Surrogate-model predictions

| formula | symmetry | case | theory | remark | result |
|---|---|---|---|---|---|
| monoclinic HfO2 | - | As_O-Mg_Hf pair | ML-estimated HSE06 | shallow levels aren't counted | E_C − ε(+3/+1) 3.34 eV |
| cubic In2O3 | - | Mg on In's site next to interstitial N | ML-estimated HSE06 | - | reaction energy gain for Mg_In(-1) + N_i(+2) → Mg_In–N_i(+1) 1.6 eV |
| 4H-SiC | - | B substituting for C and S substituting for Si on neighbouring sites | ML-estimated HSE06 | - | complex binding energy with E_F at the valence band's top 1.49 eV |
| C | Fd-3m | B-on-C substitution and an interstitial N atom on neighbouring sites | ML-HSE06 | - | energy released by the reaction B_C(-1) + N_i(0) → B_C–N_i(-1) 0.28 eV |
| In0.5Ga0.5As, with In and Ga in alternate (001) planes (the real alloy is mostly random) | - | Ti_Ga substitution next to a nitrogen interstitial | ML-HSE06 | shallow levels aren't counted | +1/0 charge-state transition energy above the VBM 0.04 eV |
| rhombohedral LaAlO3 | R-3c | Zn atom occupying an Al site paired with a F atom at an interstitial site | estimated HSE06 | - | binding energy (positive if they attract) (Zn_Al(-1) + F_i(0) → Zn_Al–F_i(-1)) 0.35 eV |
| beta-Si3N4 | P63/m | substitutional Ca on the Si sublattice paired with substitutional Hf on the Si sublattice | estimated HSE06 | shallow levels aren't counted | depth of the +1/0 level below the CBM 5.5 eV |
| wurtzite GaN | P63mc | complex of interstitial Ga and a Li_i interstitial | ML-predicted HSE06 | - | charge-conserving binding energy for Ga_i(+3) + Li_i(+1) → Ga_i–Li_i(+4) -1.02 eV |
| zinc-blende GaAs | F-43m | nearest-neighbour pair of the Ge-on-Ga substitution and an interstitial Li atom | surrogate HSE06 | - | binding energy (positive if they attract) (Ge_Ga(+1) + Li_i(+1) + 2 e⁻ → Ge_Ga–Li_i(0)) -0.08 eV |
| ZrO2 | P42/nmc | -3 state of Nb substituting Zr and migrating via a Zr vacancy, tetragonal | ML-r2SCAN | - | activation energy for migration 3.39 eV |
| Ge | - | substitutional Mn on the Ge sublattice diffusing with a Ge vacancy, q = 0, diamond-cubic | ML-r2SCAN | - | rate-limiting migration barrier 0.88 eV |
| ZrSiO4 | I41/amd | tellurium substituting for oxygen beside substitutional sodium on the zirconium sublattice | ML-estimated HSE06 | shallow levels aren't counted | transition level above valence band (+3/+1) 1.07 eV |